Sc21GeS4 (space group Cmcm)
functional: ML-r2SCANh
estimated band gap: 0.00 eV

Al3Sc(111) on ZrO2(111) (baddeleyite structure)
functional: ML-r2SCAN+rVV10 with HSE06 band edges
electron barrier: 1.00 eV

tetragonal CuCd2TeO6 (space group I4/m), V_Te (q = 0), at the Te-rich extreme
functional: ML-DFT-r2SCAN
formation energy: 9.15 eV

Au2Zn2In (space group I4/mmm)
functional: ML-DFT-r2SCAN
bulk modulus: 96 GPa

trigonal S3MnV4O14 (space group P3m1)
functional: ML-r2SCAN+U
mean electron effective mass: 9.4 m_e

monoclinic SnAc2O5 (110) (space group C2/c)
functional: an ML model of the study of adsorption in HSE06+D4 (starting from r2SCAN's structures)
adsorption energy of CO by HSE06+D4: -0.69 eV

hexagonal Al3Mg5 (space group P63/mcm)
functional: ML-DFT-r2SCAN
shear modulus: 26.3 GPa

orthorhombic MgBe2O4 (space group Cmce), T = 300 K
functional: ML-DFT-r2SCAN
isotopically pure lattice thermal conductivity: 22.7 W/(m K)

a-B0.8Si0.2Se1.6/GaN heterojunction
functional: ML-r2SCAN with hybrid band edges
remark: a learned potential made the glass; this method failed a lab check
electron barrier: 1.97 eV

monoclinic Au18Rh2Ag3Zn5Tb2Sr6 (space group P2/m)
functional: ML-DFT-r2SCAN
shear modulus: 27.4 GPa

Na6Sc7NiTe3Br30 (space group C2/c)
functional: ML-r2SCAN and r2SCAN+rVV10
static dielectric constant: 9.0

cubic Fe6Co2B (space group Fm-3m)
functional: ML-DFT-r2SCAN
shear modulus: 66 GPa

monoclinic AuSr8N4 (space group C2/m)
functional: ML-DFT-r2SCAN
bulk modulus: 32.0 GPa

R-3m BaNiF6(10-10) on I-42d CuBSe2(101), fit 2
functional: ML-r2SCAN+rVV10 with HSE06 band edges
valence offset (film less substrate): -3.10 eV

a-Ge59As6Ga35
functional: ML-r2SCAN+D3
remark: a learned potential made the glass
estimated gap without tail states: 1.51 eV

a-Lu0.9Nb0.1O1.6/GaN heterojunction
functional: ML-r2SCAN with hybrid band edges
remark: a learned potential made the glass; this method failed a lab check
electron barrier: 1.36 eV

Nb2Ni2Ag (space group P4/mbm)
functional: ML-DFT-r2SCAN
shear modulus: 78 GPa

tetragonal InThBa4F15 (space group I4/mmm)
functional: ML-DFT-r2SCAN
mean electron effective mass: 0.98 m_e

AlGaAs (Al content 37.5%)/InGaP (In content 68.75%) heterojunction, coherently strained to (001)-oriented InP
functional: ML-HSE06 + SOC
remark: this method failed a lab check
electron barrier from the first layer into the second: -0.18 eV

orthorhombic Sn2Sr5N6 (space group Pbam)
functional: ML-r2SCAN+rVV10
bulk modulus: 81 GPa

tetragonal CdSiP2 (cadmium silicon phosphide) (space group P41212), (100) facet
functional: ML-r2SCAN+rVV10
ionization energy: 5.48 eV

a-Si14Ti17Ag15S54
functional: ML-DFT-r2SCAN
remark: a learned potential made the glass
static dielectric constant: 14.8

monoclinic Zn21In7P2Rh6 (001) (space group C2/m)
functional: ML-r2SCAN+rVV10
surface energy: 1.07 J/m2

rhombohedral Si2O7 (space group R-3m)
functional: ML-DFT-r2SCAN
formation energy: -1.79 eV/atom